{"compound": "K2ZrTeO6", "space_group": "Fm-3m", "method": "ML-r²SCAN", "predicted minimum vertical band gap in the presence of SOC [eV]": 3.25}